{"formula": "AlxGa1−xP (x = 0.5625)/InxAl1−xP (x = 0.9375) heterojunction, strained to GaP (001)", "xc": "ML-HSE06 with spin–orbit coupling", "remark": "this method failed a lab check", "electron barrier from the first layer into the second [eV]": -0.15}
{"formula": "Cr(110) on La-ended La2SiO5(010) (X1 oxyorthosilicate structure)", "xc": "ML-r2SCAN+rVV10 with HSE06 band edges", "electron barrier [eV]": 1.93}
{"formula": "amorphous W oxynitride with 21% N", "xc": "ML-r2SCAN+rVV10", "remark": "a learned potential made the glass", "formation energy [eV/atom]": -1.97}
{"formula": "amorphous Co72Ta12Ga13Zr3", "xc": "ML-r2SCAN meta-GGA", "remark": "a learned potential made the glass", "density [g/cm³]": 10.20}
{"formula": "LiMgZnAlTe4", "sg": "I-4", "case": "Zn and Mg on each other's sites, charge: 0", "xc": "ML-r2SCAN+rVV10", "energy to exchange two nearby atoms [eV]": -0.01}
{"formula": "hexagonal Sr3Co(CN)3", "sg": "P63/m", "case": "Sr_{i} diffusion, ion charge: 2, path: the easiest", "xc": "ML-r2SCAN on a learned potential's paths", "migration barrier [eV]": 0.91}
{"formula": "orthorhombic ZnGe2P2", "sg": "F222", "case": "(311) surface, from the bulk band edges", "xc": "ML-r2SCAN meta-GGA", "ionization energy [eV]": 5.11}
{"formula": "cubic Na3AsSe3", "sg": "P213", "xc": "ML-HSE06 hybrid DFT", "estimated band gap [eV]": 2.84}